compound & symmetry & method & remark & result \\
\hline
orthorhombic MoScO$_{2}$ (112) & Pnma, orthorhombic & ML-DFT-r2SCAN & - & WF 3.7 eV \\
orthorhombic CuNi$_{6}$Ca$_{3}$B$_{2}$ & Pmmm, orthorhombic & ML-DFT-r2SCAN & - & G-modulus 56 GPa \\
a-Ta$_{0.75}$Al$_{0.15}$Zn$_{0.1}$O$_{x}$ & - & ML-DFT-r2SCAN & a learned potential made the glass & static relative permittivity ε$_{r}$ 16 \\
amorphous Dy2Ge2O7 on SiGe3 & - & ML-r2SCAN with hybrid band edges & a learned potential made the glass; this method failed a lab check; 4f levels left out & ΔE$_{c}$ (Dy$_{2}$Ge$_{2}$O$_{7}$ relative to SiGe$_{3}$) 1.7 eV \\